LiI(100) on top of HoN(100); ML-r2SCAN+rVV10 with HSE06 band edges (remark: 4f levels left out); valence band step from HoN to LiI: -1.82 eV